Machine-learning estimates, not calculations

monoclinic HfO2 (P21/c), complex of Mo substituting for Hf and Ta at a site normally held by Hf at nearest-neighbour separation / ML-predicted HSE06 (remark: shallow levels aren't counted) / -2/-3 charge-state transition energy above the VBM: 5.66 eV
m-ZrO2, interstitial Na beside a Li interstitial / surrogate HSE06 (remark: shallow levels aren't counted) / transition level above valence band (+2/0): 4.79 eV
wurtzite GaN (P63mc), tantalum atom occupying a gallium site paired with substitutional zinc on the gallium sublattice / estimated HSE06 (remark: shallow levels aren't counted) / ε(+1/0) above the valence band maximum: 2.96 eV
θ-Al2O3, Be_Al-Mn_Al complex / estimated HSE06 (remark: shallow levels aren't counted) / (-1/-2) level measured from the valence band maximum: 3.85 eV
4H-SiC, F interstitial and the S_Si substitutional defect on neighbouring sites / estimated HSE06 (remark: shallow levels aren't counted) / position of the 0/-1 level above the VBM: 2.63 eV
hexagonal BN, Ge atom occupying a B site beside a Cd atom occupying a B site / estimated HSE06 (remark: shallow levels aren't counted) / ε(0/-1) referenced to the valence band edge: 4.14 eV
wurtzite AlN (P63mc), substitutional Si on the N sublattice next to a Be interstitial / ML-predicted HSE06 (remark: shallow levels aren't counted) / thermodynamic charge transition level (+5/+4) from the valence band: 0.22 eV
hexagonal La2O3, complex of Mg at a La site and Sc replacing a La atom / ML-predicted HSE06 (remark: shallow levels aren't counted) / transition level for +1/-1 relative to the VBM: 0.87 eV
Hf0.5Zr0.5O2 in hafnia's polar orthorhombic form, with Hf and Zr in alternate (001) planes, one Ga atom in place of a host Hf atom and one Na atom in place of a host Zr atom on neighbouring sites / ML-predicted HSE06 (remark: shallow levels aren't counted) / 0/-1 thermodynamic level (from VBM): 1.03 eV